chalcopyrite silver aluminum telluride, Te vacancy (V_Te)
functional: ML-DD-RSH-CAM
remark: further charges may be stable
transition level above valence band (0/-1): 1.35 eV